Machine-learning estimates for possibly hypothetical materials (not first-principles results)

We ran ML-hybrid DFT (HSE06) on CrZrN2 (I41/amd) and found that its estimated E_gap is 0.00 eV.

When Cr in Ta at 550 K is calculated with ML-DFT (r2SCAN), the GB segregation free energy is -0.62 eV.